Surrogate-model predictions

Calculations on an Al–P defect pair (Al_C–P_C) in 4H-CSi with ML-estimated DFT-HSE06 yield a binding energy (positive if they attract) (Fermi level at the valence band's top) of -0.46 eV.